{"formula": "Ca2Ru2Zn3Ti", "sg": "Cm", "xc": "ML-r²SCAN", "spectral reflectance R(λ) at 650 nm [%]": 57.0}
{"formula": "Ti₁₃N₁₁ (titanium nitride)", "sg": "P6̄2m, #189", "xc": "ML-r²SCAN", "resistivity–mean free path product (ρλ) [×10⁻¹⁶ Ω m²]": 17.7}
{"formula": "Ca₃TlInCl₁₀ (calcium thallium indium chloride)", "sg": "P3̄1c, #163", "xc": "ML-r2SCAN+rVV10", "energy of the next conduction band above the lowest one [eV]": 0.31}
{"formula": "KLiO (potassium lithium oxide)", "sg": "C2/m, #12", "case": "temp. 300 K", "xc": "ML-r2SCAN+rVV10", "four-phonon percentage of the total scattering rate of heat-carrying phonons": 18.5}